Neural-network predictions for known or invented materials (not simulated directly)

Formula & Symmetry & Method & CBM effective mass [m0] \\
\hline
Ba3C3Te & P1 & ML-DFT-r2SCAN & 1.0 \\
CsTiSeO$_2$ & P$\bar{1}$, #2 & ML-r2SCAN+rVV10 & 2.7 \\
Ba$_3$MgCdO$_5$ & P3m1, #156 & ML-HSE06 with spin-orbit coupling where it matters, over all directions & 0.5 \\
Sr$_3$Fe$_3$TaGe$_2$O$_{14}$ & P321, #150 & ML-r2SCAN+U & 8 \\
YSi$_4$B$_{18}$Sb & C2/m, #12 & ML-DFT-r2SCAN & 0.5 \\
BaHgSnS$_4$ & R3, #146 & ML-r2SCAN+rVV10 & 0.4 \\
GeSeO & Pmm2, #25 & ML-r2SCAN+rVV10 & 0.3 \\
Cs$_2$K$_3$NaH$_6$ & C2/c, #15 & ML-r2SCAN+rVV10 & 0.6 \\